Estimates for ideal, clean interfaces

surrogate r²SCAN+rVV10 gives Pm-3m TbHg(111) on P6/mmm TaB2(0001) a work of separation of 3.78 J/m2. surrogate r²SCAN+rVV10 predicts that Ta2N(0001) on MgCl2(0001) (remark: this method failed a lab check: work of separation) has a work of separation of 0.16 J/m2. surrogate r²SCAN+rVV10 predicts that MgGeP2(101) on PbZrO3(001) has a work of separation of 1.22 J/m2. surrogate r²SCAN+rVV10 predicts that Cu(100) on Pd16S7(110) has a work of separation of 2.98 J/m2. surrogate r²SCAN+rVV10 predicts that Gd2BiO2(001) on ZrNi3(10-11) has a work of separation of 3.09 J/m2. surrogate r²SCAN+rVV10 gives P-6m2 ZrTe(11-20) on Pnma Nb2C(100) a work of separation of 2.4 J/m2. surrogate r²SCAN+rVV10 gives MoB(001) on SiO2(110) [I-42d] (remark: this method failed a lab check: work of separation) a work of separation of 1.68 J/m2. surrogate r²SCAN+rVV10 gives Pm-3m BaMoO3(110) on I41/amd ScVO4(101) (remark: this method failed a lab check: work of separation) a work of separation of 1.37 J/m2. surrogate r²SCAN+rVV10 predicts that Fm-3m NbC(100) on Pm-3m MgPd(111) has a work of separation of 2.18 J/m2. surrogate r²SCAN+rVV10 predicts that Bi3Se4(0001) on NiGe(001) has a work of separation of 1.23 J/m2. surrogate r²SCAN+rVV10 predicts that Nb4O5(201) on MoSe2(0001) (remark: this method failed a lab check: work of separation) has a work of separation of 0.83 J/m2. surrogate r²SCAN+rVV10 predicts that Ti3Ge(110) on Pb(110) has a work of separation of 1.8 J/m2. surrogate r²SCAN+rVV10 gives I41/a BaMoO4(001) on Fd-3m Co3O4(100) a work of separation of 1.46 J/m2. surrogate r²SCAN+rVV10 gives Cd(10-10) on Mo2N(100) a work of separation of 2.1 J/m2. surrogate r²SCAN+rVV10 predicts that ZrAl3(001) on Cr3Si(100) has a work of separation of 3.64 J/m2. surrogate r²SCAN+rVV10 gives RbSmO2(0001) on K2S3(110) a work of separation of 0.43 J/m2. surrogate r²SCAN+rVV10 gives Cu6Sn5(001) on CsGeI3(11-20) (remark: this method failed a lab check: work of separation) a work of separation of 0.42 J/m2. surrogate r²SCAN+rVV10 predicts that Au(111) on SrHg(111) has a work of separation of 2 J/m2. surrogate r²SCAN+rVV10 predicts that I-42m V3S(110) on Fm-3m Ni(100) has a work of separation of 3.61 J/m2. surrogate r²SCAN+rVV10 predicts that Co2MnSi(110) on GdScO3(001) (remark: this method failed a lab check: work of separation) has a work of separation of 1.85 J/m2. surrogate r²SCAN+rVV10 predicts that Ta2C(01-11) on MnPt(101) has a work of separation of 3.69 J/m2. surrogate r²SCAN+rVV10 gives R-3c Zr3O(10-11) on P63/mmc Ti2GaN(0001) a work of separation of 3.22 J/m2. surrogate r²SCAN+rVV10 gives MgF2(101) on CsICl2(01-12) a work of separation of 0.27 J/m2. surrogate r²SCAN+rVV10 predicts that Co2Si(101) on MnAl(001) has a work of separation of 4.38 J/m2. surrogate r²SCAN+rVV10 predicts that NiSi2(110) on Tm2O3(110) (remark: this method failed a lab check: work of separation) has a work of separation of 1.71 J/m2. surrogate r²SCAN+rVV10 predicts that Sr(111) on TaN-ended TaN(0001) (ε-TaN structure) (remark: this method has passed no lab check, and failed one on pairs that react) has a work of separation of 2.84 J/m2. surrogate r²SCAN+rVV10 gives Co2FeAl(110) on Sc4C3(110) (remark: this method failed a lab check: work of separation) a work of separation of 2.95 J/m2. surrogate r²SCAN+rVV10 gives TiSi(001) on Zr2Se(110) a work of separation of 3.3 J/m2. surrogate r²SCAN+rVV10 gives CaO2H2(0001) on CuBSe2(101) a work of separation of 0.31 J/m2. surrogate r²SCAN+rVV10 predicts that HfIr3(110) on BAs(110) (remark: this method failed a lab check: work of separation) has a work of separation of 4.09 J/m2. surrogate r²SCAN+rVV10 gives Nb2Se3(10-1) on VNi3(001) a work of separation of 2.12 J/m2. surrogate r²SCAN+rVV10 predicts that ScNbO4(110) on TeO3(01-12) has a work of separation of 1.56 J/m2.